ML-r2SCAN predicts that Cr2LaB6 (Immm, orthorhombic) has a Drude plasma frequency of 3.04 eV. ML-r2SCAN+rVV10 gives the SiP2S6 homobilayer (remark: this method failed a lab check) an interfacial work of separation of 0.259 J/m². ML-r2SCAN and r2SCAN+rVV10 gives Si4H6FAs3Zn (P-1, triclinic) an electronic dielectric constant of 4.77. ML-r2SCAN+rVV10 gives the MnPt (001) (P4/mmm)/XeF4 (10-2) (P21/c) interface (remark: this method failed a lab check) a separation work of 4.74 J/m². ML-r2SCAN with hybrid band edges gives the interface between a-Ba0.6La0.4S1.2 and InGaAs2 (remark: a learned potential made the glass; this method failed a lab check) an electron tunneling barrier of 1.92 eV. ML-r2SCAN gives non-crystalline Al0.47Y0.33Si0.11La0.09O1.55 (remark: a learned potential made the glass) a predicted energy gap including band tails of 4.30 eV. ML-r2SCAN+rVV10 gives C2H8I2MnN4O2 (Iba2, orthorhombic) a shear elastic modulus of 6.9 GPa. ML-HSE06 gives Bi on S's site in Sc2S3 (Fddd) (remark: further charges may be stable) a (+/0) donor level above the valence band of 1.17 eV. ML-r2SCAN predicts that a-Co0.43W0.3Fe0.2P0.07 (remark: a learned potential made the glass) has a density of 12.52 g/cm3. ML-r2SCAN+rVV10 with HSE06 band edges predicts that a Sr2Sn (100) (Pnma)/CuGaS2 (101) (I-42d) heterostructure has a hole barrier from Sr2Sn into CuGaS2 of 1.30 eV. ML-r2SCAN+rVV10 predicts that SnCuNaTe2 (Pnma, orthorhombic) has a formation enthalpy of -0.43 eV per atom. ML-r2SCAN+rVV10 gives a neutral vacancy on the phosphorus sublattice in Cr4AsP3 (Pbcm, orthorhombic) (P-rich) a formation energy of 2.60 eV. ML-r2SCAN gives PdY3S3Ge2 (P-62m, hexagonal) a formation enthalpy of -1.53 eV per atom. ML-r2SCAN+rVV10 gives Ir(111) on Hf-ended HfB2(0001) (aluminium diboride structure) (remark: this method failed a lab check) an ideal work of separation (W_sep) of 6.30 J/m². ML-r2SCAN+rVV10 gives a neutral vacancy on the silver sublattice in ZnAg2GeTe4 (I-42m, tetragonal) (Ag-rich) a formation energy of 0.14 eV. ML-r2SCAN+rVV10 predicts that ZnAs4H2O4·2H2O (010) (Cc, monoclinic) has an ionization potential of 6.27 eV. ML-r2SCAN gives Sn4Pd6Ba (Cmcm, orthorhombic) a Drude plasma frequency of 3.32 eV. ML-r2SCAN+rVV10 with HSE06 band edges predicts that MgF2 (101) (P42/mnm) contacted by TaN (10-11) (P-62m), coincidence cell 2 (remark: this method failed a lab check) has an n-SBH of 2.81 eV. ML-r2SCAN+rVV10 predicts that amorphous La35Sc32Ca24B9 oxide (remark: a learned potential made the glass) has a density of 4.62 g/cm3. ML-PBEsol gives InCa2Ge2 (P4/mbm, tetragonal) a shear elastic modulus of 35.1 GPa. ML-r2SCAN predicts that Ti5Ge3 (I4/mcm, tetragonal) has an electrical resistivity at 300 K of 85 μΩ·cm. ML-r2SCAN+rVV10 with HSE06 band edges predicts that a silver-on-indium substitution in InZnAsTe (R3m, rhombohedral) (in the growth that favours it most) (remark: further charges may be stable) has a formation energy for EF in the middle of the band gap of 1.39 eV. ML-r2SCAN predicts that VFeN2 (10-17) (R-3m, rhombohedral) has a vacuum work function of 4.04 eV. ML-r2SCAN predicts that the (210) surface of MgGaO(AlO3) (Pnma) has an ionization potential of 6.39 eV. ML-HSE06 gives La3Y3InGaTe4 (Cmcm) a predicted electronic band gap of 0.00 eV. ML-r2SCAN with hybrid band edges predicts that amorphous Lu0.6Y0.4O1.29N0.14 on Si (remark: a learned potential made the glass; this method failed a lab check) has an electron tunneling barrier of 1.53 eV. ML-r2SCAN with HSE06 band edges predicts that VPt2 on InAs(001) (remark: this method failed a lab check) has an n-SBH of -0.27 eV. ML-r2SCAN predicts that Au4CuLa4Ca3O16 (P-4, tetragonal) has a shear elastic modulus of 45.1 GPa. ML-r2SCAN gives ZnCo2O3 (C2/m) a shear elastic modulus of 74 GPa. ML-r2SCAN predicts that Ga4RhSr (Pmma, orthorhombic) has a shear elastic modulus of 39.8 GPa. ML-r2SCAN+rVV10 predicts that CdRbBO3 (P213, cubic) has an electron band mass of 0.51 m0. ML-r2SCAN gives PdLi2H3 (C2/m, monoclinic) a Drude plasma frequency of 4.45 eV.